| compound | symmetry | system | theory | remark | result |
|---|---|---|---|---|---|
| tetragonal Ca2GeSe3 | P4/mnc | - | ML-r²SCAN | - | average electron effective mass 0.17 m0 |
| amorphous As30Sb21S11Te17Se21 | - | - | an ML model of a learned potential | - | mass density ρ_m 4.9 g/cm3 |
| monoclinic Ba2GeS4 | P21/m | - | ML-DD-r²SCANH with spin-orbit coupling | - | estimated band gap 4.2 eV |
| trigonal BaSiWO6 | P312 | - | ML-HSE06 | - | estimated band gap 4.0 eV |
| V2GaC(10-10)/SrSe(100) stack | - | - | ML-r²SCAN+rVV10 | this method failed a lab check | ideal work of separation 0.6 J m⁻² |
| PbSc2S4 | Cmcm | (130) surface, from the bulk band edges | ML-HSE06 | - | VBM depth below vacuum 5.5 eV |
| orthorhombic La4Ni13C4 | Cmmm | - | ML-r²SCAN | - | E_f -0.2 eV/atom |
| tetragonal AgIrIn | I4mm | - | ML-r²SCAN | - | bulk elastic modulus 148 GPa |
| Sr3Rh4Al12 | P-421m | - | ML-r²SCAN | - | estimated band gap 0.0 eV |
| a-Ti0.42Zr0.28Nb0.21Si0.09O2.1 | - | - | ML-r²SCAN+rVV10 | a learned potential made the glass | formation energy per atom -3.3 eV/atom |
| amorphous Ga55La45 oxide | - | - | ML-r²SCAN+rVV10 | a learned potential made the glass | formation energy per atom -2.8 eV/atom |
| Ba2Bi2O5(100) on CuBSe2(110) | - | - | ML-r²SCAN+rVV10 with HSE06 band edges | - | band offset VBM(Ba2Bi2O5) − VBM(CuBSe2) -1.4 eV |
| P-3m1 Ho2O2Se(0001) on Pnma Ca2Sn(001) | - | - | ML-r²SCAN+rVV10 with HSE06 band edges | 4f levels left out | band offset VBM(Ho2O2Se) − VBM(Ca2Sn) -2.5 eV |
| P4/nmm SrHCl(001) on Pnma CaSnO3(010) | - | - | ML-r²SCAN+rVV10 | this method failed a lab check | ideal work of separation 0.7 J m⁻² |
| AlAsSb (Sb fraction 0.9375)–AlGaSb (Al fraction 0.5625) heterointerface on InAs(110) | - | - | ML-HSE06+SOC | this method failed a lab check | band offset VBM(AlAs0.0625Sb0.9375) − VBM(Al0.5625Ga0.4375Sb) -0.2 eV |
| monoclinic Ag3PO4 | C2/m | - | ML-HSE06 | - | optical dielectric constant 3.8 |